Estimates from a network trained on simulations for possibly hypothetical materials (not calculations).

[ML-HSE06+SOC] interface of InP0.625As0.375 with aluminum arsenide (substrate: Al0.0625Ga0.9375As(001)) (remark: this method failed a lab check): barrier height for holes going from InAs0.375P0.625 to AlAs = 0.54 eV
[ML-HSE06+SOC] interface of AlSb0.5As0.5 with In0.5625Al0.3125Ga0.125P (substrate: In0.25Ga0.75Sb(001)) (remark: this method failed a lab check): barrier height for holes going from AlAs0.5Sb0.5 to In0.5625Al0.3125Ga0.125P = 0.23 eV
[ML-HSE06+SOC] Al0.0625Ga0.9375As0.4375Sb0.5625/In0.625Al0.375As0.8125P0.1875 on GaAs(001) (remark: this method failed a lab check): barrier height for holes going from Al0.0625Ga0.9375As0.4375Sb0.5625 to In0.625Al0.375As0.8125P0.1875 = 0.77 eV
[ML-HSE06+SOC] interface of Al0.375In0.625P with Al0.5In0.5As (substrate: InP(001)) (remark: this method failed a lab check): barrier height for holes going from In0.625Al0.375P to In0.5Al0.5As = -0.23 eV
[ML-HSE06+SOC] Si0.0625Ge0.9375/Si on GaAs(110) (remark: this method failed a lab check): barrier height for holes going from Si0.0625Ge0.9375 to Si = 0.57 eV
[ML-HSE06+SOC] interface of Ga0.75In0.25Sb with aluminum antimonide (substrate: InSb(110)) (remark: this method failed a lab check): barrier height for holes going from In0.25Ga0.75Sb to AlSb = 0.39 eV
[ML-HSE06+SOC] AlSb/InP0.625Sb0.375 on In0.75Al0.25Sb(110) (remark: this method failed a lab check): barrier height for holes going from AlSb to InP0.625Sb0.375 = -0.07 eV
[ML-HSE06+SOC] interface of indium arsenide with Al0.375In0.625As (substrate: GaAs(110)) (remark: this method failed a lab check): barrier height for holes going from InAs to In0.625Al0.375As = 0.33 eV